Machine-learning estimates for materials that may not exist (not simulated directly)

[ML-r2SCAN meta-GGA] Ag4GaZn4 (space group #131): least unscreened plasma energy over polarisations = 7.30 eV